Neural-network predictions for materials that may not exist:

When a neutral Ba-site vacancy in Ba2SeS (I-42d) (Ba-rich) is calculated with ML-r2SCAN, the energy of formation is 6.72 eV.